{"formula": "Sc2Cu2Zn", "sg": "Cmmm", "case": "(041) surface", "xc": "ML-r²SCAN+rVV10", "work function Φ [eV]": 3.6}
{"formula": "amorphous Zr37Mo39N19W5", "xc": "ML-DFT-r2SCAN", "remark": "a learned potential made the glass", "ρ [g/cm3]": 8.3}
{"formula": "zirconium nitride (100)/monolayer gallium(II) sulfide junction", "xc": "ML-r²SCAN+rVV10", "rigid work of separation [J/m2]": 1.5}
{"formula": "Fr2KMnF6", "sg": "I4/mmm", "case": "(118) surface, from the bulk band edges", "xc": "ML-DFT-HSE06", "ionisation energy [eV]": 5.9}
{"formula": "Al₀.₅₃Si₀.₄₃Y₀.₀₄O₁.₁₆₄N₀.₃₆₇ glass", "xc": "an ML model of a learned potential", "ρ [g/cm3]": 2.9}
{"formula": "Mn₂CaSrGe₂O₁₀", "sg": "P4/nmm, no. 129", "xc": "ML-DFT-HSE06", "predicted energy gap [eV]": 2.0}
{"formula": "intermetallic Pd₄Cu₃Au₂", "sg": "C2/m, no. 12", "xc": "ML-DFT-r2SCAN", "B0 [GPa]": 170}
{"formula": "SrZn2N2", "sg": "P-3m1", "case": "Zn vacancy", "xc": "ML-DFT-HSE06", "remark": "further charges may be stable", "(0/−1) thermodynamic transition level above the valence band edge [eV]": 0.2}